Crystal; Symmetry; System; Theory; Result
intermetallic Mn₇CoMo₂Pt₂₆; P2/m; (101) facet; an ML model of the study of adsorption in HSE06 (starting from r2SCAN's structures); NH₃ adsorption energy (HSE06) -1.24 eV
titanium molybdenum germanide Ti₃Mo₂Ge₃; Amm2; (011) facet; an ML model of the study of adsorption in HSE06 (starting from r2SCAN's structures); HSE06-calculated hydrogen adsorption energy ΔE_H -1.30 eV
Re7MnO16; Pmma; (001) surface; ML-r²SCAN; DFT-r2SCAN adsorption energy of atomic chlorine -1.32 eV
YCu2Si2; I4/mmm; (101) surface; an ML model of the study of adsorption in HSE06+D4 (starting from r2SCAN's structures); hydrogen adsorption energy E_ads at the HSE06-D4 level -0.59 eV
intermetallic MgZnAl₃; P2₁/m; (10-2) facet; ML-RPBE; DFT (RPBE) adsorption energy for O* -1.61 eV
intermetallic LaAlPd₂; Pmma; (001) facet; ML-r²SCAN; DFT-r2SCAN adsorption energy of atomic hydrogen -0.55 eV
Mn₄V₃FeSi₁₆Pt₄W; P1; (01-1) facet; ML-RPBE; DFT (RPBE) adsorption energy for N* -0.62 eV
ZnTi(GeO₃)₂; R-3; (3-2-12) facet; an ML model of the study of adsorption in HSE06+D4 (starting from r2SCAN's structures); HCOO adsorption energy (HSE06+D4) -0.98 eV
LaIn4C3N; Pbam; (010) surface; an ML model of the study of adsorption in HSE06+D4 (starting from r2SCAN's structures); CO adsorption energy (HSE06+D4) -1.07 eV
intermetallic ScAgAuIn; P4/mmm; (100) facet; ML-RPBE; DFT (RPBE) adsorption energy for C* 2.59 eV
intermetallic Ni₃Ir; Cmmm; (201) facet; ML-RPBE; RPBE adsorption energy of OH 0.09 eV
Sc₄GeN₃; P6₃/mmc; (10-10) facet; ML-r²SCAN; DFT-r2SCAN adsorption energy of atomic oxygen -1.86 eV
Ag₃BS₃; C2/c; (20-3) facet; an ML model of the study of adsorption in HSE06+D4 (starting from r2SCAN+rVV10's structures); sulfur adsorption energy E_ads at the HSE06-D4 level 0.53 eV
magnesium tin selenide MgSnSe; R-3m; (11-20) facet; ML-RPBE; DFT (RPBE) adsorption energy for H* 0.27 eV
hafnium tin nitride HfSn₂N₃; P-3m1; (10-12) facet; ML-r²SCAN; DFT-r2SCAN adsorption energy of atomic fluorine -1.29 eV
Hf₃V₃Ga₁₂Sb₈N₄; R-3; (0001) facet; an ML model of the study of adsorption in HSE06 (starting from r2SCAN's structures); HSE06-calculated sulfur adsorption energy ΔE_S -0.35 eV
CaHf5Ir3Rh3; C2/m; (001) surface; an ML model of the study of adsorption in HSE06 (starting from r2SCAN's structures); HSE06-calculated hydrogen adsorption energy ΔE_H -0.65 eV
intermetallic LaNi₂Cu₃; P6/mmm; (10-10) facet; ML-r²SCAN; *NH₃ adsorption energy ΔE from r2SCAN -0.88 eV
cesium palladium indium sulfide CsPd₁₅InS₂; P1; (001) facet; ML-RPBE; DFT (RPBE) adsorption energy for H* -0.03 eV
Th₉Zr₆In₇Sb₃N₁₉; P-4m2; (112) facet; an ML model of the study of adsorption in HSE06 (starting from r2SCAN+rVV10's structures); HSE06-calculated hydrogen adsorption energy ΔE_H -0.65 eV
BeSiSbP; Cc; (010) facet; ML-RPBE; RPBE adsorption energy of OOH 2.78 eV
manganese aluminum germanide MnAl₁₄Ge; C2/m; (31-1) facet; ML-RPBE; DFT (RPBE) adsorption energy for H* 0.01 eV
titanium magnesium carbide TiMg₄C₄; I4/m; (310) facet; an ML model of the study of adsorption in HSE06 (starting from r2SCAN's structures); CO adsorption energy (HSE06) -1.66 eV
W₃O₆(P₂O₇); P-62m; (10-13) facet; an ML model of the study of adsorption in HSE06+D4 (starting from r2SCAN's structures); H₂O adsorption energy (HSE06+D4) -1.56 eV
intermetallic Ni₂YIn; Cmcm; (112) facet; ML-RPBE; RPBE adsorption energy of CO -1.81 eV
Zr₆TlFeMo₆Se₁₀; Pm; (111) facet; ML-RPBE; RPBE adsorption energy of CO -1.45 eV
yttrium indium phosphide YInP₃; I4mm; (112) facet; an ML model of the study of adsorption in HSE06+D4 (starting from r2SCAN+rVV10's structures); HCOO adsorption energy (HSE06+D4) -2.23 eV
barium chromium gallium silicide Ba₂Cr₂Ga₃Si₈; Cm; (010) facet; ML-RPBE; RPBE adsorption energy of COOH -1.06 eV
Sc3Nb6P4N6; P4/mmm; (100) surface; ML-r²SCAN; *CH₃ adsorption energy ΔE from r2SCAN 0.03 eV
chalcopyrite LiAlTe₂; -; (110) facet; ML-r²SCAN; *OH adsorption energy ΔE from r2SCAN -0.26 eV
Mn6SiO8; F-43m; (110) surface; an ML model of the study of adsorption in HSE06+D4 (starting from r2SCAN's structures); hydrogen adsorption energy E_ads at the HSE06-D4 level -0.22 eV
Pr2AlGe6; C2/m; (31-1) surface; ML-r²SCAN; DFT-r2SCAN adsorption energy of atomic hydrogen -0.28 eV